Surrogate-model predictions

| Crystal | Space group | Case | Functional | Migration barrier [eV] |
|---|---|---|---|---|
| rock-salt zirconium nitride | - | vacancy-assisted diffusion of substitutional Te on N sites | estimated r²SCAN | 4.23 |
| Si2N2O | Cmc21 | C migration by the interstitial mechanism, orthorhombic, charge +2 | ML-predicted r²SCAN | 1.38 |
| SiC | F-43m | N migration by the interstitial mechanism, 3C, charge -1 | ML-estimated r²SCAN | 2.43 |
| rhombohedral lithium tantalate | - | S hopping between interstitial positions, 2- charge state | ML-estimated HSE | 1.17 |
| GeO2 | P42/mnm | Ca migration by the interstitial mechanism, rutile, charge +2 | ML-HSE | 0.45 |
| tetragonal zirconia | - | vacancy-assisted diffusion of substitutional S on O sites, neutral charge state | ML-r²SCAN | 2.53 |
| rutile titanium dioxide | - | Se hopping between interstitial positions, 2- charge state | estimated r²SCAN | 1.46 |
| θ-alumina | - | As hopping between interstitial positions, 1+ charge state | ML-HSE | 0.43 |
| wurtzite beryllium oxide | - | vanadium hopping between interstitial positions, 3+ charge state | estimated HSE | 1.88 |
| gallium phosphide | - | Pd hopping between interstitial positions, neutral charge state | estimated r²SCAN | 0.4 |
| Si3N4 | P63/m | Ti migration by the interstitial mechanism, β-phase, charge 0 | ML-estimated HSE | 0.54 |
| germanium | - | Hf hopping between interstitial positions, 1+ charge state | ML-HSE | 1.89 |